The following values are all machine-learning estimates of the named functional's results, rather than calculations or measurements. Some random noise has been added.

For the complex formed by La incorporated on the Ge sublattice and Sn incorporated on the Ge sublattice in zinc-blende Si0.5Ge0.5 (compositionally ordered alloy), we find the ML-estimated HSE06 binding energy (positive if they attract) (between neutral defects) to be about 0.28 eV.
ML-estimated r2SCAN puts the interfacial work of separation (both surfaces relaxed, impurity retained by the one that binds it more strongly) for Au(111) in contact with Si-terminated La2SiO5(010) across an interface containing titanium at 0.59 monolayer coverage (remark: not checked against measurements) at 1.54 J m-2.
The ML-estimated r2SCAN+rVV10 functional places the film-substrate work of separation (including relaxation, with the impurity remaining on the surface where it is more stable) for Nb(110) bonded to MgO(001) with 12.8 boron atoms per square nanometre in between (remark: this method failed a lab check: a work of adhesion's change between two substrates) at 0.64 J m-2.
Note that the ML-estimated HSE06 binding energy of the complex (neutral defects, > 0 is attractive) for the selenium-gold pair (Se_N–Au_i) in hexagonal BN is 3.8 eV.
